At the ML-DFT-r2SCAN level, the (100) surface of BiAlO3 (bismuth aluminum oxide) (space group Pnma) shows an adsorption energy of OH by r2SCAN of 0.78 eV.
According to ML-DFT-r2SCAN, a dilute Sb solute in elemental gallium (Ga) (space group I4_1/amd) has a heat of solution from its element of 0.73 eV.
At the ML-DFT-r2SCAN level, the (100) surface of LuSbO4 (space group I41/amd) (from the bulk band edges) shows an ionization energy of 8.09 eV.
According to ML-DFT-HSE06, the Zr-Cu-Pt compound ZrCuPt (space group F-43m) has a predicted band gap of 0.00 eV.
According to ML-DFT-r2SCAN, C24H26N2O14Zn2 (space group P-1) has an electronic permittivity of 2.88.
At the ML-DFT-r2SCAN level, a neutral vanadium-site vacancy (v_V) in Hf-V-Cu compound Hf2VCu6 (space group P6/mmm) (V-rich) shows a formation energy of 1.57 eV.
At the ML-r2SCAN+rVV10 level, a neutral Te vacancy in K2PaNpTe4 (space group P2/m) (Te-rich) shows a formation energy of 4.13 eV.
At the ML-r2SCAN0 level, Pr3TaO7 (space group C2221) shows a static dielectric constant of 21.3.
According to ML-DFT-HSE06, the (101) surface of Al2SiO (space group I-42d) (from the bulk band edges) has an ionization energy of 4.75 eV.
At the ML model of a dielectric-dependent hybrid with spin–orbit coupling level, PbZr0.25Ti0.75O3/NaTa0.25Nb0.75O3 on KTaO3(001) (remark: this method failed a lab check) shows an electron barrier from the first layer into the second of -0.12 eV.
According to ML-DFT-r2SCAN, Ca2Th2C5 (calcium thorium carbide) (space group Pbam) (remark: without LO-TO splitting) has a highest zone-center phonon frequency of 1563 cm-1.
At the ML-r2SCAN+rVV10 with HSE06 band edges level, Te on P's site in Mg4P2Te (space group I4/mmm) (in the growth that favours it most) (remark: further charges may be stable) shows a formation energy with Fermi level in mid gap of -0.15 eV.